Output of a DFT surrogate (not calculations):

## amorphous silicon yttrium oxynitride (Si0.83Y0.17O0.803N0.741)
ML-r²SCAN+rVV10 results
remark: a learned potential made the glass
mass per unit volume: 3.2 g/cm³